Within ML-DFT-PBEsol, DyCuPt (#129) (remark: 4f levels left out) is found to have an estimated VBM–CBM gap of 0.0 eV. amorphous SiO2/HfO2 with a mixed-oxide dipole layer (75% Eu, 25% La) was studied in ML-DFT (r2SCAN) (remark: a learned potential made the glass; this method failed a lab check; the HfO2 is largely crystalline), where its threshold voltage shift ΔVth equals -0.46 V. Within ML-r2SCAN+rVV10 with HSE06 band edges, a silver(001) coating on M′-fergusonite-type yttrium tantalate (−111) is found to have a φBn of 1.6 eV. IrGa on CdZnTe2(001) was studied in ML-r2SCAN with HSE06 band edges (remark: this method failed a lab check), where its φBn equals 0.7 eV. Within ML-DFT (r2SCAN), HfAlTiOx glass (Hf:Al:Ti = 61:32:7) (remark: a learned potential made the glass) is found to have a static relative permittivity of 16. MgSe (#109) was studied in ML-DFT (r2SCAN), where its r2SCAN electronic dielectric constant equals 4.1. The (001) surface of Sr2ZnNbO6 (C2/m) was studied in ML-DFT (r2SCAN), where its surface formation energy equals 1.0 J m-2. Within ML-DFT (r2SCAN), Sc2Ga (#20) is found to have an average linear thermal expansivity at T = 300 K of 12 10⁻⁶/K.